Machine-learning estimates, not calculations

ML-estimated HSE06 run on beta-Ga2O3 (C2/m), Ge–Fe defect pair (Ge(Ga)–Fe(i)) (remark: shallow levels aren't counted) finished: transition level above valence band (+3/+2) = 1.73 eV
ML-predicted HSE06 run on ZrSiO4 (I41/amd), Be on Si's site next to Mo on Si's site (remark: shallow levels aren't counted) finished: transition level above valence band (-2/-3) = 6.18 eV
surrogate HSE06 run on zinc-blende GaP (F-43m), K on Ga's site next to a vacancy of P finished: binding energy (positive if they attract) (K_Ga(-2) + v_P(+1) → K_Ga–v_P(-1)) = 2.49 eV
ML-HSE06 run on zinc-blende InP (F-43m), Lu–Mn defect pair (Lu(In)–Mn(i)) finished: binding energy (positive if they attract) (Lu_In(0) + Mn_i(+1) → Lu_In–Mn_i(+1)) = 0.2 eV
ML-predicted HSE06 run on zinc-blende GaAs (F-43m), C–Hf defect pair (CAs–HfGa) finished: binding energy (positive if they attract) (between neutral defects) = 1.85 eV
estimated HSE06 run on wurtzite GaN, F–Y defect pair (FN–YGa) finished: binding energy (positive if they attract) (F_N(0) + Y_Ga(0) → F_N–Y_Ga(0)) = 0.8 eV
ML-estimated HSE06 run on monoclinic HfO2, As–Y defect pair (AsHf–YHf) (remark: shallow levels aren't counted) finished: transition level above valence band (-2/-4) = 5.07 eV
ML-estimated HSE06 run on m-ZrO2, Hf–In defect pair (HfZr–InZr) (remark: shallow levels aren't counted) finished: transition level above valence band (+1/0) = 0.41 eV